Learned estimates of DFT results for known or invented materials (not simulated directly)

formula; theory; remark; VBO (β-Al0.25In0.25Ga1.5O3 − β-Al1.25In0.5Ga0.25O3) [eV]
β-Al0.25In0.25Ga1.5O3/β-Al1.25In0.5Ga0.25O3 heterostructure grown on β-Al0.75In0.25GaO3(010); an ML model of a dielectric-dependent hybrid + SOC; this method failed a lab check; 0.16